Machine-learning estimates, not calculations

compound  functional  remark  result
P6/mmm ThIr5(0001) on Fm-3m Ag(100)  estimated r2SCAN+rVV10  -  ideal work of separation (W_sep) 3.09 J m⁻²
PdSb2(110) on top of BP(110)  estimated r2SCAN+rVV10  this method failed a lab check: work of separation  ideal work of separation (W_sep) 1.86 J m⁻²
Co3O4(111) on top of K3P(10-10)  estimated r2SCAN+rVV10  -  ideal work of separation (W_sep) 1.83 J m⁻²
CuPd(110) on Ni2Si(100) (Co2Si structure)  estimated r2SCAN+rVV10  this method has passed no lab check, and failed one on pairs that react  separation work 3.56 J m⁻²
V2C(010) on top of ZnTiO3(0001)  estimated r2SCAN+rVV10  this method failed a lab check: work of separation  ideal work of separation (W_sep) 2.32 J m⁻²
Hf5Al3N(0001) on top of Ti2O(0001)  estimated r2SCAN+rVV10  -  ideal work of separation (W_sep) 4.28 J m⁻²
PdHg(101) on top of Fe2B(001)  estimated r2SCAN+rVV10  -  ideal work of separation (W_sep) 2.89 J m⁻²
W5Si3(100) on top of Li2S(111)  estimated r2SCAN+rVV10  this method failed a lab check: work of separation  ideal work of separation (W_sep) 1.26 J m⁻²
Pd3P2S8(0001) on top of GaS(0001)  estimated r2SCAN+rVV10  -  ideal work of separation (W_sep) 0.12 J m⁻²
ZrS(001) on top of SiC(100) (F-43m)  estimated r2SCAN+rVV10  this method failed a lab check: work of separation  ideal work of separation (W_sep) 2.33 J m⁻²
Fm-3m YH2(111) on I4/mmm Mn2Au(001)  estimated r2SCAN+rVV10  -  ideal work of separation (W_sep) 1.98 J m⁻²
Pd2Si(0001) on top of Ca4As2O(001)  estimated r2SCAN+rVV10  this method failed a lab check: work of separation  ideal work of separation (W_sep) 1.46 J m⁻²